At the ML-r2SCAN+rVV10 level, a-ZrO2–Ta2O5 (90.7 mol% ZrO2, 9.3 mol% Ta2O5) (remark: a learned potential made the glass) shows a density of 6.05 g/cm³.

At the ML-r2SCAN+rVV10 level, amorphous Al47B38Ca15 oxynitride with 79% N (remark: a learned potential made the glass) shows a density of 2.78 g/cm³.

According to ML-r²SCAN, Fe67Co21Hf12 metallic glass (at.%) (remark: a learned potential made the glass) has a density of 9.21 g/cm³.

At the ML-r2SCAN+rVV10 level, a-Ge55Si20Se25 (at.%) (remark: a learned potential made the glass) shows a density of 4.52 g/cm³.

At the ML-r2SCAN+rVV10 level, amorphous Al41Ti35Si18Hf6 oxide (remark: a learned potential made the glass) shows a density of 3.69 g/cm³.

According to ML-r2SCAN+rVV10, amorphous Si71Cu29 oxide (remark: a learned potential made the glass) has a density of 2.76 g/cm³.

At the ML-r2SCAN+rVV10 level, a-Ge39As4Te18S39 (at.%) (remark: a learned potential made the glass) shows a density of 4.00 g/cm³.

At the ML-r2SCAN+rVV10 level, amorphous In64Pb27Ga9 oxide (remark: a learned potential made the glass) shows a density of 7.15 g/cm³.

According to ML-r²SCAN, amorphous Ni67P24Si9 (remark: a learned potential made the glass) has a density of 7.28 g/cm³.

According to ML-r2SCAN+rVV10, a-SiO2–K2O (81 mol% SiO2, 19 mol% K2O) (remark: a learned potential made the glass) has a density of 2.26 g/cm³.

At the ML-r2SCAN+rVV10 level, amorphous La66Al34 oxynitride with 40% N (remark: a learned potential made the glass) shows a density of 5.51 g/cm³.

At the ML-r2SCAN+rVV10 level, amorphous Hf54Si39Al7 oxynitride with 26% N (remark: a learned potential made the glass) shows a density of 6.67 g/cm³.

At the ML-r2SCAN+rVV10 level, a-Co36Sr30In4Se30 (at.%) (remark: a learned potential made the glass) shows a density of 5.10 g/cm³.

According to ML-r²SCAN, Co84Hf4Si2B10 metallic glass (at.%) (remark: a learned potential made the glass) has a density of 9.04 g/cm³.

According to ML-r2SCAN+rVV10, a-Hf0.77Zr0.18Si0.05O1.08N0.61 (remark: a learned potential made the glass) has a density of 8.86 g/cm³.

According to ML-r2SCAN+rVV10, a-Sn4In4Te92 (at.%) (remark: a learned potential made the glass) has a density of 5.84 g/cm³.

According to ML-r2SCAN+rVV10, a-ZrO2–TiO2 (94 mol% ZrO2, 6 mol% TiO2) (remark: a learned potential made the glass) has a density of 5.44 g/cm³.

At the ML-r2SCAN+rVV10 level, amorphous Mo67Al22Nb11 oxide (remark: a learned potential made the glass) shows a density of 4.28 g/cm³.

According to ML-r2SCAN+rVV10, a-Si0.51La0.38Al0.11O0.79N0.64 (remark: a learned potential made the glass) has a density of 4.54 g/cm³.

At the ML-r2SCAN+rVV10 level, a-Mg13Si85As2 (at.%) (remark: a learned potential made the glass) shows a density of 3.24 g/cm³.

At the ML-r2SCAN+rVV10 level, a-GeO2–ZnO–SiO2 (72 mol% GeO2, 25 mol% ZnO, 3 mol% SiO2) (remark: a learned potential made the glass) shows a density of 4.24 g/cm³.

According to ML-r2SCAN+rVV10, a-Sn18Ge33Te19S30 (at.%) (remark: a learned potential made the glass) has a density of 4.84 g/cm³.

According to ML-r2SCAN+rVV10, a-La2O3–BaO–HfO2 (46 mol% La2O3, 40.9 mol% BaO, 13.1 mol% HfO2) (remark: a learned potential made the glass) has a density of 6.16 g/cm³.

At the ML-r2SCAN+rVV10 level, a-HfO2–Lu2O3–Ga2O3 (81.7 mol% HfO2, 14.2 mol% Lu2O3, 4.1 mol% Ga2O3) (remark: a learned potential made the glass) shows a density of 9.18 g/cm³.

At the ML-r2SCAN+rVV10 level, amorphous Hf37Sn32C31 oxide (remark: a learned potential made the glass) shows a density of 6.60 g/cm³.

According to ML-r²SCAN, a-Zr23Y16Ge42N19 (at.%) (remark: a learned potential made the glass) has a density of 5.81 g/cm³.

According to ML-r2SCAN+rVV10, a-Y0.6Si0.4O0.78N0.61 (remark: a learned potential made the glass) has a density of 4.41 g/cm³.

According to ML-r2SCAN+rVV10, a-ZnO–SnO2–MgO (44 mol% ZnO, 33 mol% SnO2, 23 mol% MgO) (remark: a learned potential made the glass) has a density of 5.60 g/cm³.

According to ML-r2SCAN+rVV10, amorphous Hf61Al20Zr10La9 oxide (remark: a learned potential made the glass) has a density of 7.78 g/cm³.

At the ML-r²SCAN level, Ga65Ti35 metallic glass (at.%) (remark: a learned potential made the glass) shows a density of 6.02 g/cm³.

According to ML-r2SCAN+rVV10, a-Y0.8Si0.2O1.39N0.14 (remark: a learned potential made the glass) has a density of 4.74 g/cm³.

At the ML-r2SCAN+rVV10 level, a-Ge28Sb13Se59 (at.%) (remark: a learned potential made the glass) shows a density of 4.69 g/cm³.